{"compound": "YHoO3(11-22) slab", "space_group": "P63/mmc, No. 194", "system": "from the bulk band edges", "method": "ML-DFT (r2SCAN)", "remark": "4f levels left out", "ionization potential [eV]": 5.4}
{"compound": "MoAl5/SiGe (110) interface", "method": "ML-DFT (r2SCAN)", "interface energy [J/m²]": 1.1}